A fitted model's guesses for real and hypothetical materials (not first-principles results).

At the ML-DFT (r2SCAN) level, Ge$_{2}$Yb$_{2}$O$_{7}$ [Pmn2$_{1}$] shows a predicted E$_{g}$ of 0.7 eV.
At the ML-r²SCAN+U level, FeZrO$_{4}$ (iron zirconium oxide) [Cmmm] shows an E$_{form}$ of -2.5 eV per atom.